# Predictions of a model fitted to DFT for possibly hypothetical materials (not simulated directly)

When Co1 Si3 (I-43m) is calculated with ML-r2SCAN, the DOS(EF) is 0.328 per eV per atom.
When As1 Pd1 Zr1 (Cmcm) is calculated with ML-r2SCAN, the DOS(EF) is 0.481 per eV per atom.
We ran ML-r2SCAN on Au3 Ga1 Pd6 (P21/m) and found that its DOS(EF) is 0.449 per eV per atom.
When F2 Se1 V1 (I41/amd) is calculated with ML-r2SCAN+U, the DOS(EF) is 0.319 per eV per atom.